All values below are estimates from a machine-learned model of what the named method would give, not calculations or measurements. Some random noise has been added.

Density functional theory with ML-estimated HSE06 puts the pairwise binding energy for the first-neighbour pair formed by In at a site normally held by Si and an extra Au atom between lattice sites in Si (Fd-3m) (remark: all defects neutral) at 0.7 eV.
ML-estimated HSE06 predicts the interstitial trapping energy for an extra vanadium atom between lattice sites trapped by a cluster of four Ge substituted next to a vacancy in Si (Fd-3m) (remark: all defects neutral) to be about 2.8 eV.
When interstitial vanadium held at a vacant site bordered by two C in substitutional positions in Ge is treated with ML-estimated HSE06, the neutral-interstitial binding energy is about 4.7 eV.
The predicted pair binding energy (energy of the isolated neutral defects minus that of the neutral pair) for the 1NN complex of Sc at an interstitial site with the Cd_Ge substitutional defect in SiGe (F-43m), using ML-estimated HSE06, is 2.4 eV.
Within the ML-estimated HSE06 approximation, the defect binding energy (pair and separate parts all uncharged, positive means bound) for SiGe containing Mg at a site normally held by Si and the Ta-on-Ge substitution as nearest neighbours takes the value 2.2 eV.
In ML-estimated HSE06, the neutral-interstitial binding energy associated with the complex formed when an interstitial Cr atom joins the vacancy-centred N4V cluster in germanium is about 1.8 eV.
Note that the ML-estimated HSE06 capture energy (drop in energy on adding one neutral interstitial to the neutral cluster) for Co at an interstitial site held at a vacancy decorated with four Mg on adjacent substitutional sites in germanium is 2.09 eV.
For one Ti atom in an interstitial position held at a vacancy decorated with four Bi on adjacent substitutional sites in germanium (remark: all defects neutral), the incremental interstitial binding energy at the ML-estimated HSE06 level of theory is 0.98 eV.
Using ML-estimated HSE06, we find that the incremental binding energy (separate cluster and interstitial minus the combined complex, all neutral) for the vacancy-centred Ga2V cluster in germanium after capturing the F interstitial is 2.8 eV.
